Machine-learning estimates, not calculations

1. 4H-SiC, complex of a Ru atom occupying a C site and a N atom at an interstitial site: surrogate HSE06 (remark: shallow levels aren't counted) energy of the +1/0 transition above the valence band top 2.19 eV